compound	method	result
spinel MgSc2S4(110)/cubic YNiBi(100) interface	ML-r2SCAN+rVV10 with HSE06 band edges	valence band discontinuity ΔE_v (positive if higher in MgSc2S4) -2.55 eV
P42/mnm ZnF2(110) on R-3m RbLuO2(10-14), fit 2	ML-r2SCAN+rVV10 with HSE06 band edges	valence band discontinuity ΔE_v (positive if higher in ZnF2) -3.33 eV
Pm-3m KZnF3(100) on R-3m Bi2Te3(0001)	ML-r2SCAN+rVV10 with HSE06 band edges	valence band discontinuity ΔE_v (positive if higher in KZnF3) -2.34 eV
P42/nmc HfO2(100) on Pnma Sr3SiO(100)	ML-r2SCAN+rVV10 with HSE06 band edges	valence band discontinuity ΔE_v (positive if higher in HfO2) -4.86 eV